Machine-learning estimates, not calculations

Im-3m Nb(110) on Pnma CaSnO3(001) by ML-estimated r²SCAN+rVV10 (remark: this method failed a lab check: work of separation) => work of separation per unit area 4.01 J/m²
Ni(001) on a V-terminated V3Si(001) substrate by ML-estimated r²SCAN+rVV10 (remark: this method has passed no lab check, and failed one on pairs that react) => interface separation energy 5.02 J/m²
film of TaGe2(0001) (P6222) on Nb5Si3(110) (I4/mcm) by ML-estimated r²SCAN+rVV10 => work of separation per unit area 3.77 J/m²
Pt3Sn(111) on a Ti-terminated TiB2(0001) substrate by ML-estimated r²SCAN+rVV10 (remark: this method has passed no lab check, and failed one on pairs that react) => interface separation energy 5.18 J/m²
film of Co2FeAl(111) (Fm-3m) on LiH(100) (Fm-3m) by ML-estimated r²SCAN+rVV10 (remark: this method failed a lab check: work of separation) => work of separation per unit area 1.5 J/m²
film of HfTe5(010) (Cmcm) on Bi2O3(010) (P21/c) by ML-estimated r²SCAN+rVV10 (remark: this method failed a lab check: work of separation) => work of separation per unit area 0.19 J/m²
film of BiF3(101) (Pnma) on Ba2ZnSb2(011) (Ibam) by ML-estimated r²SCAN+rVV10 => work of separation per unit area 0.99 J/m²
film of Zr5Si3(0001) (P63/mcm) on SrMg2As2(0001) (P-3m1) by ML-estimated r²SCAN+rVV10 (remark: this method failed a lab check: work of separation) => work of separation per unit area 2.31 J/m²
Fm-3m Co(110) on R3m MoS2(0001) by ML-estimated r²SCAN+rVV10 (remark: this method failed a lab check: work of separation) => work of separation per unit area 1.26 J/m²
film of BaTiO3(110) (P4mm) on BeO(10-10) (P63mc) by ML-estimated r²SCAN+rVV10 => work of separation per unit area 1.43 J/m²
Pa-3 PdAs2(111) on P63/mmc Sr(10-10) by ML-estimated r²SCAN+rVV10 => work of separation per unit area 2.65 J/m²
film of Ti3AlN(110) (Pm-3m) on PrMg(100) (Pm-3m) by ML-estimated r²SCAN+rVV10 => work of separation per unit area 2.82 J/m²
Pm-3m RuAl(111) on Pm-3m SmRh(111) by ML-estimated r²SCAN+rVV10 => work of separation per unit area 4.18 J/m²
film of Co(10-11) (P63/mmc) on YPt3(110) (Pm-3m) by ML-estimated r²SCAN+rVV10 => work of separation per unit area 3.86 J/m²
film of TiTc(100) (Pm-3m) on CoAl(110) (Pm-3m) by ML-estimated r²SCAN+rVV10 => work of separation per unit area 4.21 J/m²
film of Li2Te(111) (Fm-3m) on PbBr2(001) (Pnma) by ML-estimated r²SCAN+rVV10 => work of separation per unit area 0.43 J/m²
film of Ta2N(11-2-1) (P-31m) on Ti2InN(0001) (P63/mmc) by ML-estimated r²SCAN+rVV10 => work of separation per unit area 4.79 J/m²
film of TaC(100) (Fm-3m) on Fe3Si(100) (Fm-3m) by ML-estimated r²SCAN+rVV10 => work of separation per unit area 3.63 J/m²
film of Y2BiO2(101) (I4/mmm) on Bi2Te2Se(0001) (R-3m) by ML-estimated r²SCAN+rVV10 (remark: this method failed a lab check: work of separation) => work of separation per unit area 0.68 J/m²
Fm-3m TiC(100) on P6/mmm NbAu2(11-20) by ML-estimated r²SCAN+rVV10 => work of separation per unit area 2.69 J/m²
film of MoO3(100) (Pnma) on YScO3(001) (Pnma) by ML-estimated r²SCAN+rVV10 => work of separation per unit area 0.8 J/m²
film of CuAu(110) (P4/mmm) on YB4(100) (P4/mbm) by ML-estimated r²SCAN+rVV10 => work of separation per unit area 2.72 J/m²
film of YPd3(100) (Pm-3m) on Co2MnSi(111) (Fm-3m) by ML-estimated r²SCAN+rVV10 => work of separation per unit area 3.73 J/m²
film of Ni3Sn4(100) (C2/m) on NbAs(101) (I41md) by ML-estimated r²SCAN+rVV10 => work of separation per unit area 2.44 J/m²
film of TaN(10-10) (P-62m) on LiRhO2(0001) (R-3m) by ML-estimated r²SCAN+rVV10 (remark: this method failed a lab check: work of separation) => work of separation per unit area 2.62 J/m²
film of RhSi(110) (P213) on KH(100) (Fm-3m) by ML-estimated r²SCAN+rVV10 (remark: this method failed a lab check: work of separation) => work of separation per unit area 0.8 J/m²
film of NbTe4(100) (P4/mcc) on ZrTe(11-20) (P-6m2) by ML-estimated r²SCAN+rVV10 => work of separation per unit area 1.12 J/m²
F-43m BAs(111)B on R-3m KYS2(0001) by ML-estimated r²SCAN+rVV10 => work of separation per unit area 0.39 J/m²
P4/mmm FePt(101) on P63/mcm Zr5Al3C(10-11) by ML-estimated r²SCAN+rVV10 => work of separation per unit area 3.41 J/m²
film of CoSi2(110) (Fm-3m) on TiRu(111) (Pm-3m) by ML-estimated r²SCAN+rVV10 => work of separation per unit area 4.42 J/m²
film of Pt2Te3(0001) (R-3m) on Hf2Si(211) (I4/mcm) by ML-estimated r²SCAN+rVV10 => work of separation per unit area 1.63 J/m²
Pm-3m ErMg(100) on Fd-3m HfW2(110) by ML-estimated r²SCAN+rVV10 => work of separation per unit area 3.68 J/m²